Estimated by a model fitted to DFT

Task: estimate the surrogate HSE06 result for P substituting for Al immediately neighbouring Hf on the Al sublattice in α-Al2O3 (remark: shallow levels aren't counted).
Answer: ε(-1/-3) − E_V 6.77 eV

Q: What does surrogate HSE06 give for the Si_O-W_Hf complex in HfO2 (Pca21) (remark: shallow levels aren't counted)?
A: The -3/-4 level, VBM-referenced is 5.29 eV.

Q: What does ML-estimated HSE06 give for Te on the O sublattice immediately neighbouring a single P atom replacing Zr in baddeleyite (ZrO2) (remark: shallow levels aren't counted)?
A: The E(-1/-3) − E_VBM is 4.85 eV.

Task: estimate the ML-predicted HSE06 result for Mg on In's site next to Sc on Zn's site in crystalline InGaZnO4, with Ga and Zn ordered in rows (remark: shallow levels aren't counted).
Answer: ε(+1/0) − E_V 0.16 eV

Task: estimate the surrogate HSE06 result for P substituting for N immediately neighbouring Y on the Al sublattice in wurtzite AlN (remark: shallow levels aren't counted).
Answer: +3/+2 level, VBM-referenced 0.5 eV